Surrogate-model predictions (not first-principles results).

Rb7SrH3I9Cl3 [Pm, No. 6] by ML-r2SCAN+rVV10 shifted to the HSE06 gap => ideal solar cell efficiency for a 0.5 μm thick absorber with direct absorption only 0.0 %